Surrogate-model predictions

We ran ML-HSE06 hybrid DFT on the Br-Na pair (Br(O)–Naᵢ) in cuprite (Cu₂O) and found that its pairing energy for neutral pair from neutral constituents (positive means attraction) is 1.57 eV.

We ran ML-predicted HSE06 hybrid DFT on the Ti-W pair (Ti(Hf)–W(Hf)) in baddeleyite-type HfO₂ and found that its pairing energy for Ti(Hf) (q = 0) + W(Hf) (q = +2) -> (Ti(Hf)-W(Hf)) (q = +2) (positive means attraction) is 0.22 eV.

We ran ML-estimated HSE06 hybrid DFT on W on Al's site next to W on Al's site in alpha-Al2O3 (R-3c) and found that its pairing energy for neutral pair from neutral constituents (positive means attraction) is 1.11 eV.

We ran surrogate HSE06 hybrid DFT on the La-La pair (La(Al)–La(Al)) in wurtzite AlN and found that its pairing energy for La(Al) (q = 0) + La(Al) (q = +1) -> (La(Al)-La(Al)) (q = +1) (positive means attraction) is 0.17 eV.

We ran surrogate HSE06 hybrid DFT on Ga on N's site next to O on N's site in wurtzite GaN (P63mc) and found that its pairing energy for Ga(N) (q = 0) + O(N) (q = +1) -> (Ga(N)-O(N)) (q = +1) (positive means attraction) is 0.16 eV.

When the N-S pair (N(O)–S(O)) in ordered Hf₀.₅Zr₀.₅O₂ (Pc) (alloy with ordered site occupancy) is calculated with ML-predicted HSE06 hybrid DFT, the pairing energy for Fermi level at the host's own trapped hole's level (positive means attraction) is -3.21 eV.

We ran surrogate HSE06 hybrid DFT on a pair made of substitutional Si and substitutional vanadium in diamond (C) and found that its pairing energy for Si(C) (q = 0) + vanadium(C) (q = +1) -> (Si(C)-vanadium(C)) (q = +1) (positive means attraction) is -1.13 eV.

We ran ML-HSE06 hybrid DFT on Mo on Sc's site next to interstitial N in cubic Sc2O3 (Ia-3) and found that its pairing energy for Fermi energy at mid-gap (positive means attraction) is 1.12 eV.

When Cu on Mo's site next to a vacancy of S in 2H-MoS2 (P63/mmc) is calculated with ML-HSE06 hybrid DFT, the pairing energy for Fermi energy at the valence band edge (positive means attraction) is 1.42 eV.

When Fe on Zn's site next to Si on Zn's site in wurtzite ZnO (P63mc) is calculated with ML-HSE06 hybrid DFT, the pairing energy for Fe(Zn) (q = +1) + Si(Zn) (q = +2) -> (Fe(Zn)-Si(Zn)) (q = +3) (positive means attraction) is -0.9 eV.

We ran ML-HSE06 hybrid DFT on the Se-Li pair (Se(Si)–Liᵢ) in diamond cubic Si (Fd3̄m) and found that its pairing energy for Se(Si) (q = 0) + Liᵢ (q = +1) + e⁻ -> (Se(Si)-Liᵢ) (q = 0) (positive means attraction) is 0.54 eV.

We ran ML-estimated HSE06 hybrid DFT on the As-Be pair (As(O)–Be(Ga)) in monoclinic Ga₂O₃ and found that its pairing energy for neutral pair from neutral constituents (positive means attraction) is 2.2 eV.

When the Fe-P pair (Fe(In)–P(In)) in zinc-blende InP is calculated with ML-HSE06 hybrid DFT, the pairing energy for Fe(In) (q = -1) + P(In) (q = 0) -> (Fe(In)-P(In)) (q = -1) (positive means attraction) is 0.19 eV.

We ran surrogate HSE06 hybrid DFT on the As-Be pair (As(Mg)–Beᵢ) in rock-salt MgO and found that its pairing energy for As(Mg) (q = +2) + Beᵢ (q = +2) -> (As(Mg)-Beᵢ) (q = +4) (positive means attraction) is -1.2 eV.

When the F-Sn pair (F(N)–Sn(B)) in c-BN is calculated with surrogate HSE06 hybrid DFT, the pairing energy for F(N) (q = +1) + Sn(B) (q = +1) -> (F(N)-Sn(B)) (q = +2) (positive means attraction) is 0.6 eV.

We ran ML-estimated HSE06 hybrid DFT on Ag on Zn's site next to O on S's site in zinc-blende ZnS (F-43m) and found that its pairing energy for Fermi energy at the conduction band edge (positive means attraction) is 0.44 eV.